Task: estimate the ML-r2SCAN+rVV10 result for ScYCuGa2S (Cmcm) (remark: without LO-TO splitting).
Answer: highest zone-center phonon 322 cm⁻¹

Task: estimate the ML-r2SCAN meta-GGA result for PtTlNaO$_{4}$ (Imma, orthorhombic) (remark: without LO-TO splitting).
Answer: highest zone-center phonon 586 cm⁻¹

Q: What does ML-r2SCAN meta-GGA give for Cd$_{2}$Al(SO$_{4}$)$_{2}$ClF$_{2}$·4H$_{2}$O (I4/m, tetragonal) (remark: without LO-TO splitting)?
A: The highest zone-center phonon is 3596 cm⁻¹.

Q: What does ML-r2SCAN+rVV10 give for La$_{2}$SeS$_{2}$ (Pnma, orthorhombic) (remark: without LO-TO splitting)?
A: The highest zone-center phonon is 298 cm⁻¹.

Q: What does ML-r2SCAN+rVV10 give for Sn$_{2}$Be$_{2}$MgSr$_{2}$P$_{6}$ (C2/c, monoclinic) (remark: without LO-TO splitting)?
A: The highest zone-center phonon is 520 cm⁻¹.

Task: estimate the ML-r2SCAN meta-GGA result for Al1 Co1 F6 (No. 148) (remark: without LO-TO splitting).
Answer: highest zone-center phonon 663 cm⁻¹

Q: What does ML-r2SCANh give for PbGe$_{7}$O$_{16}$ (P1, triclinic) (remark: without LO-TO splitting)?
A: The highest zone-center phonon is 984 cm⁻¹.

Q: What does ML-r2SCAN+U give for Hf$_{2}$Ti$_{3}$O$_{9}$ (C2/c, monoclinic) (remark: without LO-TO splitting)?
A: The highest zone-center phonon is 773 cm⁻¹.

Task: estimate the ML-r2SCAN+U result for V$_{3}$Zn$_{2}$O$_{8}$ (C2/m, monoclinic) (remark: without LO-TO splitting).
Answer: highest zone-center phonon 739 cm⁻¹

Task: estimate the ML-r2SCANh result for WFe$_{2}$Ba$_{3}$O$_{9}$ (P-3m1, trigonal) (remark: without LO-TO splitting).
Answer: highest zone-center phonon 814 cm⁻¹

Task: estimate the ML-r2SCAN meta-GGA result for Mn$_{2}$GeAu$_{2}$S$_{5}$ (R3m, rhombohedral) (remark: without LO-TO splitting).
Answer: highest zone-center phonon 383 cm⁻¹

Task: estimate the ML-r2SCAN meta-GGA result for V$_{3}$Sc$_{4}$La$_{2}$As$_{3}$O$_{24}$ (C222, orthorhombic) (remark: without LO-TO splitting).
Answer: highest zone-center phonon 939 cm⁻¹

Q: What does ML-r2SCAN+rVV10 give for SrCu2O3 (P21/m) (remark: without LO-TO splitting)?
A: The highest zone-center phonon is 612 cm⁻¹.

Task: estimate the ML-r2SCAN meta-GGA result for SnMn$_{6}$Po$_{4}$ (I4/mmm, tetragonal) (remark: without LO-TO splitting).
Answer: highest zone-center phonon 220 cm⁻¹

Task: estimate the ML-r2SCAN+U result for Y2(SeO4)3 (R-3c) (remark: without LO-TO splitting).
Answer: highest zone-center phonon 1002 cm⁻¹

Task: estimate the ML-r2SCAN+U result for NiTe$_{3}$O$_{9}$ (Cc, monoclinic) (remark: without LO-TO splitting).
Answer: highest zone-center phonon 820 cm⁻¹